Estimates from a network trained on simulations for known or invented materials:

ML-r2SCAN run on MgTa3C (Pm-3m) (remark: without LO-TO splitting) finished: highest phonon wavenumber at q = 0 (without LO–TO splitting) = 663 cm-1
ML-r2SCAN run on rubidium sodium lead oxide (RbNaPbO3) (C2/c) (remark: without LO-TO splitting) finished: highest phonon wavenumber at q = 0 (without LO–TO splitting) = 581 cm-1
ML-r2SCAN+U run on CaHg2F6 (P-31m) (remark: without LO-TO splitting) finished: highest phonon wavenumber at q = 0 (without LO–TO splitting) = 405 cm-1
ML-r2SCAN run on Mg3Mn2Zn18 (Fd-3m) (remark: without LO-TO splitting) finished: highest phonon wavenumber at q = 0 (without LO–TO splitting) = 259 cm-1
ML-r2SCAN+U run on titanium indium tin oxide (Ti2InSnO6) (Pmm2) (remark: without LO-TO splitting) finished: highest phonon wavenumber at q = 0 (without LO–TO splitting) = 753 cm-1
ML-r2SCAN run on yttrium zinc oxide (Y2ZnO4) (Pnma) (remark: without LO-TO splitting) finished: highest phonon wavenumber at q = 0 (without LO–TO splitting) = 699 cm-1
ML-r2SCAN run on ordered K1.6Na1.2Li3.2TeO2 (I4cm) (remark: without LO-TO splitting) finished: highest phonon wavenumber at q = 0 (without LO–TO splitting) = 675 cm-1
ML-r2SCANh run on potassium yttrium oxide (KYO2) (P63/mmc) (remark: without LO-TO splitting) finished: highest phonon wavenumber at q = 0 (without LO–TO splitting) = 526 cm-1